Machine-learning estimates, not calculations

We ran ML-predicted r2SCAN+rVV10 on Fm-3m Co2FeAl(100) on a P21/c SrNb2O6(011) substrate (remark: this method failed a lab check: work of separation) and found that its work of separation is 0.9 J/m². We ran ML-predicted r2SCAN+rVV10 on Pm-3m VIr3(110) on a R-3m NaInSe2(10-14) substrate (remark: this method failed a lab check: work of separation) and found that its work of separation is 2 J/m². We ran ML-predicted r2SCAN+rVV10 on Imm2 Cu2SnTe3(010) on a C2/m TiO(20-1) substrate and found that its work of separation is 1.6 J/m². We ran ML-predicted r2SCAN+rVV10 on P4/nmm SrHCl(001) on a P42/ncm AuI(001) substrate and found that its work of separation is 0.2 J/m². We ran ML-predicted r2SCAN+rVV10 on P-6m2 NbN(10-10) on a P42/mnm MnO2(100) substrate (remark: this method failed a lab check: work of separation) and found that its work of separation is 1.6 J/m². When Pm-3n Mo3Si(100) on a P6/mmm ScB2(10-11) substrate is calculated with ML-predicted r2SCAN+rVV10, the work of separation is 3.4 J/m². When Fm-3m HfN(100) on Fm-3m Pt(100) is calculated with ML-predicted r2SCAN+rVV10, the work of separation is 4.7 J/m². When Im-3m Mo(110) on P6422 TaSi2(0001) is calculated with ML-predicted r2SCAN+rVV10, the work of separation is 4.9 J/m². We ran ML-predicted r2SCAN+rVV10 on Pnnm Pd2B(010) on a Fddd TiSi2(111) substrate and found that its work of separation is 2.8 J/m². We ran ML-predicted r2SCAN+rVV10 on I41/a BaMoO4(112) on a Fd-3m La2Sn2O7(100) substrate and found that its work of separation is 0.9 J/m². We ran ML-predicted r2SCAN+rVV10 on P63/mmc Nd(0001) on a F-43m SiC(100) substrate (remark: this method failed a lab check: work of separation) and found that its work of separation is 4.2 J/m². When I41/amd Mg2NF(101) on R-3m RbDyO2(10-11) is calculated with ML-predicted r2SCAN+rVV10, the work of separation is 0.8 J/m². We ran ML-predicted r2SCAN+rVV10 on Fm-3m NdTe(100) on a P213 CoSi(111) substrate and found that its work of separation is 2.3 J/m². When P-3m1 Sc2C(01-11) on I4/mcm CsN3(101) is calculated with ML-predicted r2SCAN+rVV10 (remark: this method failed a lab check: work of separation), the work of separation is 1 J/m². We ran ML-predicted r2SCAN+rVV10 on P6/mmm NdGa2(10-12) on an I-42d CdSnP2(110) substrate (remark: this method failed a lab check: work of separation) and found that its work of separation is 1.9 J/m². We ran ML-predicted r2SCAN+rVV10 on P6/mmm TiB2(0001) on a Pmmn Ag3Sn(100) substrate and found that its work of separation is 3.6 J/m².